{"formula": "UCa2K3S6", "sg": "C2/m", "xc": "ML-r²SCAN", "distance to the next valence band of its spin [eV]": 0.665}
{"formula": "CrGa2SbO8", "sg": "Cmmm", "xc": "ML-r2SCAN+U", "distance to the next valence band of its spin [eV]": 0.304}